Formula  Space group  Theory  γ<sub>surf</sub> [J/m²]
monoclinic Ca<sub>2</sub>Pd<sub>6</sub>Sb(010) slab  Cm  ML-DFT (r2SCAN)  1.1